Surrogate-model predictions for real and hypothetical materials (not first-principles results)

* potassium silver chromium oxide K3AgCr2O8 in P-3m1: ML-r2SCANh static dielectric constant ε_0 9.3
* Ba2Be6Cs3O42P13 in C2/c: ML-DFT-r2SCAN static dielectric constant ε_0 6.09
* gallium chromium oxide GaCrO3 in R-3: ML-DFT-r2SCAN static dielectric constant ε_0 12.8
* Ba2InPS2 in P1: ML-r2SCAN and r2SCAN+rVV10 static dielectric constant ε_0 14.2
* Cs2H2MoO8S in P2_1/c: ML-DFT-r2SCAN static dielectric constant ε_0 6.7
* O8SiSn2Sr2 in Amm2: ML-DFT-r2SCAN static dielectric constant ε_0 11.3
* O20P4SrY6 in P-1: ML-DFT-HSE06 static dielectric constant ε_0 12.7
* NNbO2Ra in P4mm: ML-DFT-r2SCAN static dielectric constant ε_0 28.4
* BaYCuSe3 in Cmcm: ML-r2SCAN and r2SCAN+rVV10 static dielectric constant ε_0 14.4
* KN5 (potassium pentazolate) in Pnma: ML-DFT-r2SCAN static dielectric constant ε_0 4.83
* calcium lanthanum oxide CaLa2O4 in Cmcm: ML-DFT-r2SCAN static dielectric constant ε_0 31.3
* AlAt3Hf2Li22N10 in Pc: ML-DFT-r2SCAN static dielectric constant ε_0 12.6